Properties predicted by machine learning:

When C16H12Br2SeS (P21, #4) is calculated with ML-r²SCAN+rVV10, the electron band mass is 5.2 m_e.

When a PdSn contact to 6H-SiC(0001) is calculated with ML-r2SCAN, the interface energy per unit area is 1.67 J m-2.

When the ordered Ga0.875In0.125Sb(100) surface (F-43m, #216) (from the bulk band edges) is calculated with ML-HSE06, the ionisation energy is 4.55 eV.

When the FeKLuIrTeO8(100) surface (P21, #4) is calculated with ML-r2SCAN, the ionisation energy is 3.15 eV.

When the (111) surface of Ca6PBi2 (P4/mmm) is calculated with ML-r2SCAN, the surface energy per unit area is 0.53 J m-2.

We ran ML-r2SCAN on Ag13Zn2 (C2/m) and found that its bulk resistivity at room temperature is 3.70 μΩ-cm.

When the a-SiO2/a-HfO2 interface with Al–Yb oxide interlayer (cation ratio 50:50) is calculated with ML-r2SCAN (remark: a learned potential made the glass; this method failed a lab check; the HfO2 is largely crystalline), the V_th shift is -0.084 V.

When a-Ta2O5-SiO2 (49.3 mol% Ta2O5, balance SiO2) is calculated with ML-r²SCAN with HSE06's shift (remark: a learned potential made the glass; this method failed a lab check), the predicted E_Tauc is 4.92 eV.

When S on Sn's site in Sn3GeO8 (Immm) is calculated with ML-HSE06 (remark: further charges may be stable), the (+/0) thermodynamic transition level above the valence band edge is 1.39 eV.

When a-S86As8Se6 is calculated with ML-r²SCAN+rVV10 (remark: a learned potential made the glass), the E is 10.6 GPa.

We ran ML-r²SCAN+U on Na2RhFeO4 (P2/m, #10) and found that its K_0 is 130 GPa.

When Pr2Ti2Sb2AsPd3S2 (P4mm) is calculated with ML-r2SCAN, the shear modulus is 40.9 GPa.

When the RaO2(001) surface (I4/mmm, #139) is calculated with ML-r²SCAN+U+rVV10, the ionisation energy is 4.59 eV.

When Mg12GaBi3 (P4/mmm, #123) is calculated with ML-r2SCAN, the plasma energy ħω_p is 5.57 eV.

When amorphous La56Zn44 oxide is calculated with ML-r2SCAN (remark: a learned potential made the glass), the low-frequency dielectric constant is 21.3.

When Rb2NaCeCl6 (Fm-3m, #225) is calculated with ML-r²SCAN+U, the formation energy from the elements is -2.42 eV atom⁻¹.

We ran ML-r²SCAN on a learned potential's paths on migration of the Ga vacancy in Mg3InGa2 (P4/mmm, #123) (path: the easiest) and found that its migration barrier is 0.58 eV.

We ran ML-r2SCAN on the Sc3GdO6(011) surface (Pcca, #54) and found that its surface energy per unit area is 1.35 J m-2.

We ran ML-r²SCAN+rVV10 with HSE06 band edges on Ca-ended CaSnO3(010) with an In(101) overlayer and found that its n-type barrier height is 0.37 eV.

When migration of the Ni vacancy in Al2Ni6Sn3W4O27 (P-1, #2) (ion charge: 2, path: the easiest) is calculated with ML-HSE06 on a learned potential's paths, the migration barrier is 1.98 eV.

We ran ML-r²SCAN+rVV10 on NdPt2(110) on YVO4(100) (remark: this method failed a lab check) and found that its ideal work of separation (W_sep) is 1.52 J m-2.

When crystalline TaV/a-Al2O3, with 2 O/nm² at the interface is calculated with ML-r2SCAN (remark: a learned potential made the glass), the work per unit area to separate the interface without relaxation is 3.01 J m-2.

We ran ML-r²SCAN+rVV10 with HSE06 band edges on ZnSe(100)/NdSe2(100) (remark: 4f levels left out) and found that its VBM of ZnSe relative to NdSe2 is -0.34 eV.

We ran ML-r2SCAN on ordered Sr2AlGaSe2.5S2.5 (Cmcm, #63) and found that its electron band mass is 0.47 m_e.

We ran ML-r²SCAN+rVV10 on a-La2O3-Bi2O3-ZrO2 (33.1 mol% Bi2O3 and 32.2 mol% La2O3, balance ZrO2) (remark: a learned potential made the glass) and found that its density ρ is 6.91 g/cm³.

When Sr4GeN4 (C2/c, #15) is calculated with ML-HSE06, the ion-clamped dielectric constant is 5.28.

When the Ba3Ga2O6(101) surface (I4/mmm, #139) (from the bulk band edges) is calculated with ML-r2SCAN, the ionisation energy is 4.34 eV.

We ran ML-r²SCAN+rVV10 on P4/mcc TaTe4(100) on Fm-3m NaBr(100) (remark: this method failed a lab check) and found that its ideal work of separation (W_sep) is 0.20 J m-2.

We ran ML-r²SCAN+rVV10 on the PbS2(001) surface (I4/mcm, #140) and found that its surface energy per unit area is 0.43 J m-2.

We ran ML-r²SCAN, quasi-harmonic to first order on CaTlNi9Ir3Pd2 (Pm, #6) and found that its mean linear thermal expansion coefficient at 300 K from r2SCAN is 11.4 ×10⁻⁶ K⁻¹.

When a-HfO2-GeO2-TiO2 (29 mol% GeO2 and 6 mol% TiO2, balance HfO2) is calculated with ML-r²SCAN+rVV10 (remark: a learned potential made the glass), the E is 119 GPa.

When a BiScO3/SrSnO3 heterostructure on a (001) Ba0.5Ca0.5Sn0.75Ti0.25O3 substrate is calculated with an ML model of a dielectric-dependent hybrid with spin–orbit coupling (remark: this method failed a lab check), the CBM of SrSnO3 relative to BiScO3 is -0.58 eV.